The numbers that follow are not calculations or measurements: all are machine-learned estimates of what the specified method would give. Some random noise has been added.

If you need the work of separation (relaxed separated slabs minus the joined interface, per unit area, with the impurity on its preferred side) for palladium (001)/yttrium tantalate (010) with Cl at a dose of 1.4e15 cm^-2 between film and substrate (remark: not checked against measurements), estimated r2SCAN gives 0.1 J/m2.
Evaluating the binding energy (positive if they attract) (between neutral defects) for the B-Na pair (B_Ge–Na_Ge) in zincblende SiGe (ordered mixed crystal) with estimated HSE06 gives about 1.3 eV.
Checked the estimated r2SCAN+rVV10 relaxed adhesion energy (work per area to split the interface, minimized over which surface keeps the impurity) for molybdenum dioxide (010) coated with copper (111), with Si impurities at 9.9e14 cm⁻² at the boundary (remark: this method has passed no lab check, and failed one on pairs that react) and got 1.51 J/m2.
Estimated HSE06 predicts the binding energy E<sub>b</sub> (neutral defects, positive if bound) for a complex of a lithium dopant on a silicon site and a tungsten dopant on a silicon site (Li<sub>Si</sub>–W<sub>Si</sub>) in 3C-SiC to be 1.6 eV.
Applied to a Bi–Pt defect pair (BiGe–PtSi) in zinc-blende SiGe (ordered alloy phase), estimated HSE06 gives the binding energy (positive if they attract) (between neutral defects) as 1.60 eV.
Estimated r2SCAN dopant segregation energy (best interface site relative to the semiconductor interior, negative if the interface is preferred) for the Co interstitial at the buried interface of zirconium monogermanide-covered silicon (111) (remark: an idealized interface): -2.2 eV.
In the case of Mo on Si's site next to N on C's site in 3C-SiC (F-43m), the association energy (energy released on pairing) for neutral defects from estimated HSE06 is 1.8 eV.
Based on estimated r2SCAN, the separation energy per unit area (after relaxation, impurity kept on the side that minimizes the energy) for indium (101) in contact with C-ended ditungsten carbide (110) across an interface containing B at a coverage of 2/3 ML (remark: not checked against measurements) is estimated at 0.8 J/m2.
For dinickel silicide (210) covered first with 12.9 H atoms per square nanometre and then with tin (100) (remark: not checked against measurements), the estimated r2SCAN relaxed separation energy per unit area is about 0.2 J/m2.
Checked the estimated HSE06 interstitial trapping energy for an interstitial B atom bound to a cluster of three N substituted next to a vacancy in Si (remark: all defects neutral) and got about 2.5 eV.
